Ni3RuSb3 in #194 / ML-r²SCAN+rVV10 / ΔEf -0.13 eV atom⁻¹
NbPt4 in Imma, (011) surface / ML-r²SCAN / surface energy σ 2.06 J m⁻²
amorphous Si53K29Al18 oxide / ML-r²SCAN+rVV10 (remark: a learned potential made the glass) / formation energy per atom -2.92 eV atom⁻¹
Na3Sr3Al2Rh3Se11 in #148 / ML-HSE06 / estimated bandgap 1.62 eV
LiBr (100) [Fm-3m]/LaYO3 (100) [Pnma] interface / ML-r²SCAN+rVV10 (remark: this method failed a lab check) / work of interfacial separation 0.82 J m⁻²
SbB2O3F3 in #2 / ML-r²SCAN / hole effective mass mp* 2.80 m0
Sr2NF in R3m, (11-20) surface / ML-r²SCAN / surface energy σ 0.75 J m⁻²
62.9HfO2–26.8SiO2–7.2ZrO2–3.1Sc2O3 glass (mol%) / ML-r²SCAN+rVV10 (remark: a learned potential made the glass) / density 6.99 g/cm3
amorphous Al2O3 covered by Mn3Mo / ML-r²SCAN (remark: a learned potential made the glass) / work of separation with slabs frozen at the interface geometry 2.24 J m⁻²
Na8HgTe4 in #123 / ML-HSE06 / estimated bandgap 1.67 eV
Ti2ZrO6 in #82 / ML-r²SCAN+rVV10 / ΔEf -3.48 eV atom⁻¹
amorphous HfO2 covered by Ru3Mn / ML-r²SCAN (remark: a learned potential made the glass; this method failed a lab check) / EWF 4.29 eV
Ni2Ga3Ge in #227 / ML-r²SCAN / average linear thermal expansion coefficient at 300 K 15.9 ppm/K
Rh(001) on InTaO4(010) (wolframite structure) / ML-r²SCAN+rVV10 (remark: this method failed a lab check) / work of separation (WoS) 1.73 J m⁻²
ordered K1.5Rb0.5HClO in #63 / ML-r²SCANh (remark: without LO-TO splitting) / top zone-centre optical mode 3490 cm^-1
Hf0.52W0.48O1.482N0.666 glass / ML-r²SCAN+rVV10 (remark: a learned potential made the glass) / formation energy per atom -2.38 eV atom⁻¹